Task: estimate the ML-r²SCAN+rVV10 result for NiBi (space group #194).
Answer: plasma frequency 6.38 eV

Task: estimate the ML-DFT (r2SCAN) result for AgAu5Se3 (space group #74).
Answer: plasma energy in r2SCAN 1.52 eV

Task: estimate the ML-DFT (r2SCAN) result for NiPd6Ge2 (space group #123).
Answer: plasma frequency 3.02 eV

Task: estimate the ML-DFT (r2SCAN) result for Ag4Al2O (space group #227).
Answer: plasma frequency 4.15 eV

Q: What does ML-r²SCAN+rVV10 give for Y8CrTe4As2Pt2S8 (space group #99)?
A: The plasma frequency is 2.63 eV.

Q: What does ML-DFT (r2SCAN) give for Pm2CoGa2 (space group C2/m)?
A: The plasma frequency is 1.84 eV.

Q: What does ML-DFT (r2SCAN) give for MgRh2B2 (space group #139)?
A: The plasma frequency is 3.04 eV.

Task: estimate the ML-DFT (r2SCAN) result for Mn2TiSi (space group #139).
Answer: plasma frequency 3.59 eV

Task: estimate the ML-DFT (r2SCAN) result for Lu4Ta5AlC6 (space group #63).
Answer: plasma frequency 2.76 eV

Task: estimate the ML-DFT (r2SCAN) result for K2AgAuTe2 (space group #187).
Answer: plasma frequency 0.76 eV

Task: estimate the ML-r²SCAN+rVV10 result for La6Ge2PCo (space group P21/c).
Answer: plasma frequency 1.45 eV

Task: estimate the ML-DFT (r2SCAN) result for BaCo2Si3 (space group #5).
Answer: plasma frequency 2.05 eV

Q: What does ML-DFT (r2SCAN) give for YMnCuSi2 (space group I-4m2)?
A: The plasma frequency is 3.75 eV.

Task: estimate the ML-DFT (r2SCAN) result for Ba2SrSc3Ga4Ir15Pd (space group I4/mmm).
Answer: plasma frequency 2.88 eV

Task: estimate the ML-DFT (r2SCAN) result for YCuGe2 (space group Cmcm).
Answer: plasma frequency 3.93 eV

Q: What does ML-r²SCAN+U give for PbCu3Pd4O12 (space group #204)?
A: The plasma frequency is 1.96 eV.

Q: What does ML-r²SCAN, from the Fermi surface give for Ta10Ti4V2N17 (space group #191)?
A: The mean plasma frequency is 2.54 eV.

Q: What does ML-DFT (r2SCAN) give for CaCrAs2 (space group #166)?
A: The plasma frequency is 3.14 eV.

Q: What does ML-DFT (r2SCAN) give for Hf7Pd6RhAu2 (space group #147)?
A: The plasma frequency is 2.71 eV.

Q: What does ML-DFT (r2SCAN) give for Rh2InZn9 (space group #123)?
A: The plasma frequency is 5.83 eV.

Task: estimate the ML-DFT (r2SCAN) result for P5Rh2 (space group I4/mmm).
Answer: plasma frequency 3.73 eV

Task: estimate the ML-DFT (r2SCAN) result for Fe3Ni (space group #65).
Answer: plasma frequency 6.78 eV

Task: estimate the ML-DFT (r2SCAN) result for Mg8Cu2NiIr (space group #53).
Answer: plasma frequency 4.76 eV

Q: What does ML-DFT (r2SCAN) give for Ta2Re3Ni5Ag4Pt6 (space group #8)?
A: The plasma frequency is 2.68 eV.

Task: estimate the ML-DFT (r2SCAN) result for YAuP (space group #187).
Answer: plasma frequency 4.31 eV

Q: What does ML-DFT (r2SCAN) give for Y5Zr3Sc2Co4Ag4 (space group #123)?
A: The plasma frequency is 2.98 eV.

Task: estimate the ML-r²SCAN+rVV10 result for La4RhSe2S (space group #10).
Answer: plasma frequency 2.51 eV

Task: estimate the ML-r²SCAN, from the Fermi surface result for ScC3Bi4 (space group #123).
Answer: mean plasma frequency 5.03 eV

Q: What does ML-DFT (r2SCAN) give for La3In2Ge4 (space group #12)?
A: The plasma frequency is 3.08 eV.

Q: What does ML-DFT (r2SCAN) give for Sc6NSe2 (space group #14)?
A: The plasma frequency is 1.59 eV.

Q: What does ML-DFT (r2SCAN) give for CaAg2Zn4 (space group I4/mmm)?
A: The plasma frequency is 5.59 eV.

Q: What does ML-DFT (r2SCAN) give for TiNbSi (space group #62)?
A: The plasma frequency is 3.13 eV.